Machine-learning estimates, not calculations

surrogate r²SCAN+rVV10 gives an In (001)/Li2ZrF6 (10-10) junction (remark: this method failed a lab check: work of separation) a work of separation W_sep of 0.2 J/m².
surrogate r²SCAN+rVV10 predicts that a PtCoO2 (0001)/Sr2ZnN2 (001) junction (remark: this method failed a lab check: work of separation) has a work of separation W_sep of 2.55 J/m².